Surrogate-model predictions

| compound | symmetry | case | functional | result |
|---|---|---|---|---|
| wurtzite GaN | P63mc | Se occupying one N site with the Sc-on-Ga substitution as its nearest neighbour | ML-predicted HSE06 | stabilization energy of the pair in Sc_Ga(0) + Se_N(+1) → Sc_Ga–Se_N(+1) -0.03 eV |
| wurtzite AlN | - | complex of Mn substituting for Al and Mg occupying one Al site at nearest-neighbour separation | ML-HSE06 | reaction energy gain for Mg_Al(-1) + Mn_Al(0) → Mg_Al–Mn_Al(-1) 0.16 eV |